A fitted model's guesses for materials that may not exist (not first-principles results):

1. Sr2ZrO4 in #139: ML-r2SCAN ε_elec from r2SCAN 3.85